# Output of a DFT surrogate for known or invented materials (not simulated directly)

| crystal | method | remark | ideal work of separation [J/m^2] |
|---|---|---|---|
| TaN-ended ε-TaN-structured TaN(11−21) covered by La(001) | ML-r2SCAN+rVV10 | this method failed a lab check | 2.68 |
| Hf(0001) on YAlO3(100) (orthorhombic perovskite structure) | ML-r2SCAN+rVV10 | this method failed a lab check | 2.14 |
| RuO2(101) covered by CoAl(110) | ML-r2SCAN+rVV10 | this method failed a lab check | 3.08 |
| TiO2-ended SrTiO3(001) covered by CuAu(101) | ML-r2SCAN+rVV10 | this method failed a lab check | 1.01 |